Surrogate-model predictions

Within ML-estimated r²SCAN+rVV10, Fm-3m ScS(100) on Pm-3m NiAl(110) is found to have a work of separation of 1.46 J/m².
Within ML-estimated r²SCAN+rVV10, Pb(001)/NbB(010) (remark: this method has passed no lab check, and failed one on pairs that react) is found to have a work of separation of 2.16 J/m².
Within ML-estimated r²SCAN+rVV10, ZrO2(100) (P4_2/nmc)/BaTe(100) (Fm-3m) is found to have a work of separation of 0.52 J/m².
I4/mcm Ta2B(211) on P6/mmm NbAu2(10-11) was studied in ML-estimated r²SCAN+rVV10, where its work of separation equals 4.22 J/m².
Within ML-estimated r²SCAN+rVV10, HfS3(001) (P2_1/m)/Rb2SnCl6(110) (Fm-3m) is found to have a work of separation of 0.18 J/m².
Within ML-estimated r²SCAN+rVV10, AlNbO4(001) (C2/m)/OsP2(101) (Pnnm) is found to have a work of separation of 0.68 J/m².
Within ML-estimated r²SCAN+rVV10, YSi(010) (Cmcm)/TaO2(100) (P4_2/mnm) is found to have a work of separation of 1.55 J/m².
Within ML-estimated r²SCAN+rVV10, Ag(100) (Fm-3m)/YCuS2(100) (Pnma) (remark: this method failed a lab check: work of separation) is found to have a work of separation of 0.88 J/m².
Within ML-estimated r²SCAN+rVV10, NaMgAs(101) (P4/nmm)/CaMg2As2(10-11) (P-3m1) is found to have a work of separation of 1.04 J/m².
Ag(100) (Fm-3m)/CuAl2(101) (I4/mcm) was studied in ML-estimated r²SCAN+rVV10, where its work of separation equals 2.21 J/m².
Within ML-estimated r²SCAN+rVV10, Gd2BiO2(103) (I4/mmm)/VH2(111) (Fm-3m) is found to have a work of separation of 1.13 J/m².
Within ML-estimated r²SCAN+rVV10, BaNb7O9(001) (P4/mmm)/Ba2ZnN2(001) (I4/mmm) (remark: this method failed a lab check: work of separation) is found to have a work of separation of 2.74 J/m².
Fm-3m Rh(111) on P-6m2 WC(10-11) was studied in ML-estimated r²SCAN+rVV10, where its work of separation equals 5.06 J/m².
Within ML-estimated r²SCAN+rVV10, PrPt2(110) (Fd-3m)/GdScO3(100) (Pnma) (remark: this method failed a lab check: work of separation) is found to have a work of separation of 1.98 J/m².
Within ML-estimated r²SCAN+rVV10, Ta(110) (Im-3m)/Hf5Al3N(0001) (P6_3/mcm) is found to have a work of separation of 4.23 J/m².
Within ML-estimated r²SCAN+rVV10, I4/mcm AgAuF4(112) on Pnma YCuS2(001) is found to have a work of separation of 0.84 J/m².
Ru(10-10) (P6_3/mmc)/Nb5B6(010) (Cmmm) was studied in ML-estimated r²SCAN+rVV10, where its work of separation equals 5.55 J/m².
R-3m KNdS2(10-14) on Ima2 Sr2In2O5(100) was studied in ML-estimated r²SCAN+rVV10, where its work of separation equals 1.2 J/m².
Within ML-estimated r²SCAN+rVV10, Ni3Si(110) (Pm-3m)/CaZrO3(010) (Pnma) (remark: this method failed a lab check: work of separation) is found to have a work of separation of 1.76 J/m².
ThN(111) (Fm-3m)/LaZn(100) (Pm-3m) was studied in ML-estimated r²SCAN+rVV10, where its work of separation equals 2.31 J/m².
Fe(110) (Im-3m)/FeAs2(010) (Pnnm) was studied in ML-estimated r²SCAN+rVV10 (remark: this method failed a lab check: work of separation), where its work of separation equals 2.71 J/m².
Pm-3m LaSn3(100) on Pnma Ba3GeO(010) was studied in ML-estimated r²SCAN+rVV10 (remark: this method failed a lab check: work of separation), where its work of separation equals 0.93 J/m².
Pd4Se(100) (P-42_1c)/BiO2(100) (C2/c) was studied in ML-estimated r²SCAN+rVV10 (remark: this method failed a lab check: work of separation), where its work of separation equals 1.72 J/m².
LaMg(111) (Pm-3m)/HfSe2(0001) (P-3m1) was studied in ML-estimated r²SCAN+rVV10 (remark: this method failed a lab check: work of separation), where its work of separation equals 1.36 J/m².